At the ML-r2SCAN level, CaF2 (Fm-3m) shows a static dielectric constant of 7.4.

At the ML-r2SCAN+U, with HSE06's ε∞ level, CuY4O7 (Cmcm) shows a static dielectric constant of 18.2.

According to ML-r2SCAN+U, Sn4O(PO4)2 (P-1) has a static dielectric constant of 11.1.

At the ML-r2SCAN and r2SCAN+rVV10 level, RbNa4MnIn3CoSe9 (C2/c) shows a static dielectric constant of 14.4.

According to ML-PBE0, Sr3Si6O7(ZrN2)2N4 (P1) has a static dielectric constant of 14.8.

According to ML-HSE06, SrTh(BiO3)2 (Pmc21) has a static dielectric constant of 31.7.

At the ML-r2SCAN level, LaGaTeO6 (P-31c) shows a static dielectric constant of 14.2.

According to ML-r2SCAN+rVV10 and HSE06, Pr3Mn2CSe4N4 (Immm) has a static dielectric constant of 18.2.

According to ML-r2SCAN and HSE06, Cd3GaFe2N3O3 (Cm) has a static dielectric constant of 12.9.

According to ML-r2SCAN, LiGaHfSiS6 (P1) has a static dielectric constant of 10.9.

At the ML-r2SCAN level, SbO(PO4) (Fddd) shows a static dielectric constant of 7.5.

According to ML-r2SCAN, Cr3Sn2Bi2S8 (P212121) has a static dielectric constant of 30.1.

According to ML-r2SCAN, Ba2CaTeO6 (P21/c) has a static dielectric constant of 16.1.

At the ML-PBE0 level, Rb3PO4 (Pmmn) shows a static dielectric constant of 7.3.

At the ML-r2SCAN and HSE06 level, Co2Fe4TeSe5 (Pm) shows a static dielectric constant of 10.4.

According to ML-r2SCAN+U+rVV10 and HSE06, CoN2·H2O (Pna21) has a static dielectric constant of 5.76.

According to ML-r2SCANh, Mg3Y2O6 (I4/mmm) has a static dielectric constant of 24.7.

At the ML-r2SCAN level, DyOF (R-3m) shows a static dielectric constant of 12.2.

According to ML-r2SCAN, Cs2TiP4O13 (P-1) has a static dielectric constant of 7.9.

At the ML-r2SCAN+U and HSE06 level, AlZn3FeBW3O13 (P2) shows a static dielectric constant of 13.7.

At the ML-r2SCAN+rVV10 and HSE06 level, PNO6 (P2/c) shows a static dielectric constant of 5.12.

At the ML-r2SCAN level, Tl2ZrGe3O9 (P63/m) shows a static dielectric constant of 20.1.

At the ML-r2SCAN+U and HSE06 level, orthorhombic ErCrO3 shows a static dielectric constant of 15.4.

At the ML-r2SCAN and r2SCAN+rVV10 level, Rb2Ag2ThSe4 (C2/m) shows a static dielectric constant of 11.4.